Neural-network predictions for materials that may not exist (not calculations).

[ML-HSE06 hybrid DFT] tetragonal BiCdO2Br (001) in I4mm, from the bulk band edges: ionization potential = 7.35 eV
[ML-r2SCAN+rVV10] a-Si32.7Mg4O50.6N12.6 (remark: a learned potential made the glass): E = 101 GPa
[an ML model of a dielectric-dependent hybrid with spin–orbit coupling] YLuO3/NaSbO3, pseudomorphic on AgSbO3(001) (remark: this method failed a lab check): conduction band offset of NaSbO3 with respect to YLuO3 = -4.04 eV
[ML-r2SCAN+rVV10 with HSE06 band edges] Co(0001) on SrF2(110) (fluorite structure): n-type Schottky barrier = 3.85 eV